Machine-learning estimates, not calculations

{"compound": "R-3m Th3N4(01-15) on Pna21 ZnSiN2(100)", "method": "ML-estimated r²SCAN+rVV10", "W_sep [J/m2]": 1.9}
{"compound": "tetragonal Ni2B(211) on top of orthorhombic Cu3Ge(001)", "method": "ML-estimated r²SCAN+rVV10", "W_sep [J/m2]": 3.1}
{"compound": "tetragonal WB(001) on top of hexagonal Zr(10-10)", "method": "ML-estimated r²SCAN+rVV10", "W_sep [J/m2]": 4.8}
{"compound": "P4/mbm Hf3Ge2(110) on P42/nmc ZrO2(100)", "method": "ML-estimated r²SCAN+rVV10", "remark": "this method failed a lab check: work of separation", "W_sep [J/m2]": 2.5}
{"compound": "cubic LaH2(111) on top of hexagonal ScTe(10-13)", "method": "ML-estimated r²SCAN+rVV10", "W_sep [J/m2]": 1.3}
{"compound": "orthorhombic SrCaGe(001) on top of tetragonal NiF2(100)", "method": "ML-estimated r²SCAN+rVV10", "W_sep [J/m2]": 0.9}
{"compound": "orthorhombic W2C(111) on top of hexagonal Hf(10-10)", "method": "ML-estimated r²SCAN+rVV10", "W_sep [J/m2]": 5}
{"compound": "Ti(0001) on AlPO4(10−12) (berlinite structure)", "method": "ML-estimated r²SCAN+rVV10", "remark": "this method failed a lab check: a work of adhesion's change between two substrates", "W_sep [J/m2]": 2.4}
{"compound": "P63/mmc Tc(10-10) on Pm-3m TbHg(100)", "method": "ML-estimated r²SCAN+rVV10", "W_sep [J/m2]": 3.6}
{"compound": "Sr(001) coating on FeSi-structured RhSi(110)", "method": "ML-estimated r²SCAN+rVV10", "remark": "this method has passed no lab check, and failed one on pairs that react", "W_sep [J/m2]": 2}
{"compound": "tetragonal WB(001) on top of cubic Mg3NF3(100)", "method": "ML-estimated r²SCAN+rVV10", "remark": "this method failed a lab check: work of separation", "W_sep [J/m2]": 1.1}
{"compound": "tetragonal Mo3B2(100) on top of tetragonal Ta2Ni(110)", "method": "ML-estimated r²SCAN+rVV10", "W_sep [J/m2]": 5.2}
{"compound": "cubic Cu(111) on top of trigonal Se(10-10)", "method": "ML-estimated r²SCAN+rVV10", "remark": "this method failed a lab check: work of separation", "W_sep [J/m2]": 1.4}
{"compound": "hexagonal BaAg5(10-10) on top of orthorhombic Pd3S(111)", "method": "ML-estimated r²SCAN+rVV10", "W_sep [J/m2]": 2.5}
{"compound": "I4/mmm TiAl3(001) on P-43m Cu3NbS4(100)", "method": "ML-estimated r²SCAN+rVV10", "remark": "this method failed a lab check: work of separation", "W_sep [J/m2]": 1.8}
{"compound": "Tl(0001) on V-ended V3Si(001) (A15 structure)", "method": "ML-estimated r²SCAN+rVV10", "remark": "this method has passed no lab check, and failed one on pairs that react", "W_sep [J/m2]": 1.8}
{"compound": "orthorhombic Cu3Al(001) on top of rhombohedral Zr3O(0001)", "method": "ML-estimated r²SCAN+rVV10", "W_sep [J/m2]": 3.7}
{"compound": "tetragonal In(101) on top of tetragonal Ti2N(110)", "method": "ML-estimated r²SCAN+rVV10", "W_sep [J/m2]": 3.1}
{"compound": "hexagonal Dy(0001) on top of hexagonal Mg(10-11)", "method": "ML-estimated r²SCAN+rVV10", "W_sep [J/m2]": 1.8}
{"compound": "orthorhombic NiB(010) on top of cubic KZnF3(100)", "method": "ML-estimated r²SCAN+rVV10", "remark": "this method failed a lab check: work of separation", "W_sep [J/m2]": 1}
{"compound": "I4/m Hf5Te4(110) on I41md TaP(001)", "method": "ML-estimated r²SCAN+rVV10", "W_sep [J/m2]": 2.6}
{"compound": "P63/mmc K3Bi(10-10) on P63cm GdInO3(11-20)", "method": "ML-estimated r²SCAN+rVV10", "W_sep [J/m2]": 0.6}
{"compound": "Pm-3m LaPd3(110) on Pm-3m LaPb3(100)", "method": "ML-estimated r²SCAN+rVV10", "W_sep [J/m2]": 2.3}
{"compound": "tetragonal Zr2Si(001) on top of cubic CdTe(110)", "method": "ML-estimated r²SCAN+rVV10", "remark": "this method failed a lab check: work of separation", "W_sep [J/m2]": 2.1}
{"compound": "I4/m Zr5Te4(110) on Pna21 ZnCl2(110)", "method": "ML-estimated r²SCAN+rVV10", "remark": "this method failed a lab check: work of separation", "W_sep [J/m2]": 0.6}
{"compound": "cubic HoS(100) on top of tetragonal Pt2Si(112)", "method": "ML-estimated r²SCAN+rVV10", "W_sep [J/m2]": 2.1}
{"compound": "cubic YB6(110) on top of orthorhombic NiB(111)", "method": "ML-estimated r²SCAN+rVV10", "W_sep [J/m2]": 2.6}
{"compound": "Ir(111) coating on wurtzite-structured GaN(11−20)", "method": "ML-estimated r²SCAN+rVV10", "remark": "this method failed its lab check", "W_sep [J/m2]": 2.2}
{"compound": "tetragonal V3B2(201) on top of cubic Li2AgSb(110)", "method": "ML-estimated r²SCAN+rVV10", "remark": "this method failed a lab check: work of separation", "W_sep [J/m2]": 2.1}
{"compound": "TaN(10-10) [P-6m2] on top of orthorhombic Sr2Ta2O7(010)", "method": "ML-estimated r²SCAN+rVV10", "remark": "this method failed a lab check: work of separation", "W_sep [J/m2]": 0.9}
{"compound": "F-43m SiC(110) on R-3m B6P(10-11)", "method": "ML-estimated r²SCAN+rVV10", "W_sep [J/m2]": 4.9}
{"compound": "hexagonal ThNi2(10-11) on top of orthorhombic BiVO4(010)", "method": "ML-estimated r²SCAN+rVV10", "remark": "this method failed a lab check: work of separation", "W_sep [J/m2]": 2.1}